Estimates for ideal, clean interfaces

{"formula": "cubic C(100) covered by cubic SrMg(110)", "xc": "ML-predicted r2SCAN+rVV10", "remark": "this method failed a lab check: work of separation", "ideal work of separation (W_sep) [J/m²]": 3.2}
{"formula": "tetragonal MnPd(101) covered by orthorhombic Ir₃Si₄(100)", "xc": "ML-predicted r2SCAN+rVV10", "ideal work of separation (W_sep) [J/m²]": 3.4}
{"formula": "trigonal Sm₂O₂S(0001) covered by orthorhombic Mo₂C(101)", "xc": "ML-predicted r2SCAN+rVV10", "remark": "this method failed a lab check: work of separation", "ideal work of separation (W_sep) [J/m²]": 2.1}
{"formula": "zircon-type ZrSiO₄(100) covered by hexagonal Mo₂GaC(10-10)", "xc": "ML-predicted r2SCAN+rVV10", "remark": "this method failed a lab check: work of separation", "ideal work of separation (W_sep) [J/m²]": 0.6}
{"formula": "rhombohedral NiS(11-20) covered by tetragonal TiAl₃(001)", "xc": "ML-predicted r2SCAN+rVV10", "ideal work of separation (W_sep) [J/m²]": 2.8}
{"formula": "WC-type ZrTe(11-20) covered by face-centered cubic Au(111)", "xc": "ML-predicted r2SCAN+rVV10", "ideal work of separation (W_sep) [J/m²]": 1.8}
{"formula": "cubic PtSn₂(111) covered by face-centered cubic Pt(110)", "xc": "ML-predicted r2SCAN+rVV10", "ideal work of separation (W_sep) [J/m²]": 3.3}
{"formula": "trigonal MgCl₂(0001) covered by cubic LaMg(111)", "xc": "ML-predicted r2SCAN+rVV10", "remark": "this method failed a lab check: work of separation", "ideal work of separation (W_sep) [J/m²]": 0.3}
{"formula": "double perovskite Ca₃WO₆(010) covered by cubic CdTe(110)", "xc": "ML-predicted r2SCAN+rVV10", "ideal work of separation (W_sep) [J/m²]": 0.5}
{"formula": "hexagonal Tb(10-10) covered by hexagonal Sr(0001)", "xc": "ML-predicted r2SCAN+rVV10", "ideal work of separation (W_sep) [J/m²]": 1.2}
{"formula": "cubic YPt₃(100) covered by cubic ZrMo₂(100)", "xc": "ML-predicted r2SCAN+rVV10", "ideal work of separation (W_sep) [J/m²]": 5.3}
{"formula": "hexagonal TiB₂(10-12) covered by cubic TiW(110) [bcc (110)]", "xc": "ML-predicted r2SCAN+rVV10", "ideal work of separation (W_sep) [J/m²]": 4.9}